Estimated by a model fitted to DFT

Pm-3n V3Sn(100) on Pa-3 MgTe2(100) by ML-r2SCAN+rVV10 (remark: this method failed a lab check: work of separation) -> work of separation 2.19 J/m2